Approximate values from a learned model for known or invented materials:

compound, space group, system, functional, remark, result
NbS2(10-110) slab, "R-3m, No. 166", -, ML-r2SCAN+rVV10, -, electron work function 5.46 eV
ScZnPd2Co2, P-3m1, (0001) surface, ML-r2SCAN, -, electron work function 4.47 eV
amorphous 67.5SiO2-25.8La2O3-6.6Al2O3 (mol%), -, -, an ML model of a learned potential, -, ρ 4.09 g/cm3
Ba0.5Ca0.5Hf0.25Sn0.75O3/LaScO3 (substrate: CaHfO3(001)), -, -, an ML model of a dielectric-dependent hybrid + spin-orbit coupling, this method failed a lab check, valence band offset Ev(Ba0.5Ca0.5Hf0.25Sn0.75O3) − Ev(LaScO3) -0.82 eV
AlCr8TaV2, "Cmmm, No. 65", -, ML-r2SCAN, -, shear modulus G 93 GPa
CaCl3Rb, "Pnma, No. 62", Ca-on-Rb antisite defect (Ca_Rb), ML-r2SCAN+rVV10 with HSE06 band edges, further charges may be stable, (0/-1) acceptor level above the valence band 6.65 eV
Cr(110) coating on thortveitite-structured Y2Si2O7(110), -, -, ML-r2SCAN+rVV10 with HSE06 band edges, -, Schottky barrier height for electrons 1.89 eV
monolayer ZrSe2 on Cu(100), -, -, ML-r2SCAN+rVV10, -, unrelaxed work of separation W_sep 1.08 J m⁻²
Al2Cl16In3Sn3Tl, "C2221, No. 20", -, ML-r2SCAN+rVV10, -, E_form -1.35 eV/atom
Ac2BaBiN, "P4/mmm, No. 123", -, ML-r2SCAN+rVV10, -, shear modulus G 30.4 GPa
Cl4Li2Mn(001) slab, "I4/mmm, No. 139", from the bulk band edges, ML-r2SCAN+U+rVV10, -, E_vac − E_VBM 7.07 eV
Al0.125Ga0.875N/In0.25Al0.1875Ga0.5625N (substrate: GaN(10−10)), -, -, ML-HSE06 + spin-orbit coupling, this method failed a lab check, valence band offset Ev(Al0.125Ga0.875N) − Ev(In0.25Al0.1875Ga0.5625N) -0.17 eV